Calculated results with some random noise added

With approximate HSE06, we obtain for O replacing a N atom paired with the N vacancy in wurtzite AlN a binding energy with pair and constituents neutral of 1.08 eV. With approximate HSE06, we obtain for silicon on the hafnium site beside aluminum on the hafnium site in HfZrO4 [Pc] (an ordered alloy) (remark: the host may rearrange around Al_Hf–Si_Hf(+1)) a E(+1/0) − E_VBM of 0.86 eV. Calculations on the As_Si-Ge_Si complex in α-quartz SiO2 with approximate HSE06 yield a binding energy (positive if they attract) (Fermi level at mid-gap) of 0.37 eV. Calculations on a complex of substitutional F on the O sublattice and P at a Si site in Si2N2O [Cmc21] with approximate HSE06 yield a thermodynamic charge transition level (0/-2) from the valence band of 5.05 eV. Calculations on Mn_int^+2 in ZnS [F-43m] (zinc-blende, unpaired electrons: 5) with approximate r2SCAN yield a rate-limiting migration barrier (in all three dimensions) of 0.81 eV. Calculations on Sr substituting for Hf immediately neighbouring one Ta atom in place of a host Hf atom in monoclinic HfO2 with approximate HSE06 yield a binding energy (positive if they attract) (Sr_Hf(-2) + Ta_Hf(+1) → Sr_Hf–Ta_Hf(-1)) of 0.79 eV. With approximate HSE06, we obtain for N replacing an O atom next to interstitial F in bixbyite In2O3 [Ia-3] (remark: N_O–F_i(+4) can rearrange into a lower defect; N_O–F_i(+4) may not be converged; N_O–F_i can rearrange into a lower defect; F_i can rearrange into a lower defect) a binding energy (positive if they attract) (N_O(+4) + F_i(0) → N_O–F_i(+4)) of 1.24 eV. Calculations on the nearest-neighbour configuration of interstitial H and one H atom in an interstitial position in cubic BN with approximate HSE06 yield a binding energy (positive if they attract) (H_i(+1) + H_i(+1) → H_i–H_i(+2)) of -0.25 eV. Calculations on Li migration by the interstitial mechanism in InGaZnO4 [P2/m] (ordered crystalline, charge +1) with approximate HSE06 yield a migration barrier (along [0 1 0]) of 0.12 eV. With approximate HSE06, we obtain for the N_O-Sn_Ga complex in β-Ga2O3 a neutral binding energy of 2.5 eV. Calculations on Mg substituting for Al and the Ga_Al substitutional defect side by side in α-Al2O3 with approximate HSE06 yield a thermodynamic 0/-1 level above the valence band of 0.75 eV. With approximate HSE06, we obtain for interstitial C carrying total charge +4 in rhombohedral LaAlO3 a rate-limiting migration barrier (within the (0 0 1) plane) of 2.03 eV. Calculations on N on O's site in HfSiO4 [I41/amd] with approximate HSE06 (remark: N_O(+5) may not be converged; the host may rearrange around N_O(+5)) yield a +5/+2 level, VBM-referenced of 0.64 eV. With approximate HSE06, we obtain for the H interstitial and N at a site normally held by O on neighbouring sites in tetragonal GeO2 (remark: N_O–H_i(+6) can rearrange into a lower defect; N_O–H_i(+6) may not be converged; the host may rearrange around N_O–H_i(+6); N_O(+5) can rearrange into a lower defect; N_O(+5) may not be converged; the host may rearrange around N_O(+5)) an equilibrium binding energy at the valence band's top of -1.15 eV. Calculations on S on the O site next to a vacant Zn site in wurtzite ZnO with approximate HSE06 (remark: S_O–v_Zn(+4) can rearrange into a lower defect; S_O–v_Zn(+4) may not be converged; S_O–v_Zn can rearrange into a lower defect; the host may rearrange around S_O(+2)) yield a reaction energy gain for S_O(+2) + v_Zn(+1) + h⁺ → S_O–v_Zn(+4) of 5.45 eV. Calculations on the S_N-V_Ga complex in wurtzite GaN with approximate HSE06 (remark: S_N–v_Ga can rearrange into a lower defect) yield a binding energy (positive if they attract) (S_N(+1) + v_Ga(-2) → S_N–v_Ga(-1)) of 2.62 eV.